# Neural-network predictions for real and hypothetical materials

crystal; functional; contact potential difference Φ(film) − Φ(substrate) [eV]
LaMg3(100) (Fm-3m) on top of Ni3Sn4(001) (C2/m), lattice match 4; ML-r2SCAN+rVV10; -1.18
Fm-3m Cu(100) on Fd-3m TiW(100) [bcc (100)]; ML-r2SCAN+rVV10; 0.79
SrTl(110) (Pm-3m) on top of Cu3Ge(100) (Pmmn), lattice match 4; ML-r2SCAN+rVV10; -1.69
Zr3Si(100) (P42/n) on top of RuO2(110) (P42/mnm); ML-r2SCAN+rVV10; -2.02